Ba0.5Pb0.5ZrO3/strontium stannate heterostructure on BaHf0.75Ti0.25O3(001); an ML model of a dielectric-dependent hybrid+SOC (remark: this method failed a lab check); conduction band offset ΔEc (positive if lower in Ba0.5Pb0.5ZrO3) -1.33 eV
K0.5Na0.5NbO3/barium stannate heterostructure on La0.5Y0.5Ga0.25Sc0.75O3(001); an ML model of a dielectric-dependent hybrid+SOC (remark: this method failed a lab check); conduction band offset ΔEc (positive if lower in K0.5Na0.5NbO3) 0.12 eV
La0.5Bi0.5Al0.75Sc0.25O3/BiGaO3 heterostructure on LaGaO3(001); an ML model of a dielectric-dependent hybrid+SOC (remark: this method failed a lab check); conduction band offset ΔEc (positive if lower in La0.5Bi0.5Al0.75Sc0.25O3) -0.30 eV
KTa0.25Nb0.75O3/Sr0.5Pb0.5Hf0.5Ti0.5O3 on NdGaO3(001); an ML model of a dielectric-dependent hybrid+SOC (remark: this method failed a lab check); conduction band offset ΔEc (positive if lower in KTa0.25Nb0.75O3) 1.37 eV
sodium niobate/La0.5Y0.5ScO3 heterostructure on SrTiO3(001); an ML model of a dielectric-dependent hybrid+SOC (remark: this method failed a lab check); conduction band offset ΔEc (positive if lower in NaNbO3) 3.09 eV
Ba0.5Pb0.5Hf0.5Ti0.5O3/BaHf0.5Sn0.5O3 heterostructure on PbZr0.75Sn0.25O3(001); an ML model of a dielectric-dependent hybrid+SOC (remark: this method failed a lab check); conduction band offset ΔEc (positive if lower in Ba0.5Pb0.5Hf0.5Ti0.5O3) 2.14 eV
BaZrO3/K0.5Na0.5Ta0.75Nb0.25O3 on Ca0.5Pb0.5SnO3(001); an ML model of a dielectric-dependent hybrid+SOC (remark: this method failed a lab check); conduction band offset ΔEc (positive if lower in BaZrO3) -1.41 eV
LaAl0.5In0.5O3/PbHf0.5Ti0.5O3 heterostructure on BaSnO3(001); an ML model of a dielectric-dependent hybrid+SOC (remark: this method failed a lab check); conduction band offset ΔEc (positive if lower in LaAl0.5In0.5O3) -1.73 eV
La0.5Bi0.5ScO3/Sr0.5Ca0.5Zr0.5Hf0.5O3 heterostructure on KTa0.5Sb0.5O3(001); an ML model of a dielectric-dependent hybrid+SOC (remark: this method failed a lab check); conduction band offset ΔEc (positive if lower in La0.5Bi0.5ScO3) 1.05 eV
Sr0.5Pb0.5Sn0.75Ti0.25O3/Ba0.5Pb0.5ZrO3 heterostructure on SrHfO3(001); an ML model of a dielectric-dependent hybrid+SOC (remark: this method failed a lab check); conduction band offset ΔEc (positive if lower in Sr0.5Pb0.5Sn0.75Ti0.25O3) 0.37 eV
PbTiO3/LaAl0.5Sc0.5O3 on LaScO3(001); an ML model of a dielectric-dependent hybrid+SOC (remark: this method failed a lab check); conduction band offset ΔEc (positive if lower in PbTiO3) 2.78 eV
lanthanum lutetium oxide/Ba0.5Sr0.5Zr0.75Sn0.25O3 heterostructure on PbSnO3(001); an ML model of a dielectric-dependent hybrid+SOC (remark: this method failed a lab check); conduction band offset ΔEc (positive if lower in LaLuO3) -1.56 eV
β-Al0.25Ga1.75O3/β-Al0.75In0.5Ga0.75O3 on β-Al1.25Ga0.75O3(010); an ML model of a dielectric-dependent hybrid+SOC (remark: this method failed a lab check); conduction band offset ΔEc (positive if lower in β-Al0.25Ga1.75O3) -0.42 eV
β-Al0.75In0.5Ga0.75O3/β-Ga2O3 heterostructure on β-Al0.75Ga1.25O3(001); an ML model of a dielectric-dependent hybrid+SOC (remark: this method failed a lab check); conduction band offset ΔEc (positive if lower in β-Al0.75In0.5Ga0.75O3) 0.03 eV
CaZr0.5Hf0.5O3/KTa0.75Nb0.25O3 heterostructure on CaZr0.5Hf0.5O3(001); an ML model of a dielectric-dependent hybrid+SOC (remark: this method failed a lab check); conduction band offset ΔEc (positive if lower in CaZr0.5Hf0.5O3) -2.59 eV
β-Al0.25In0.25Ga1.5O3/β-Al1.5In0.25Ga0.25O3 heterostructure on β-Al0.5In0.25Ga1.25O3(010); an ML model of a dielectric-dependent hybrid+SOC (remark: this method failed a lab check); conduction band offset ΔEc (positive if lower in β-Al0.25In0.25Ga1.5O3) 0.96 eV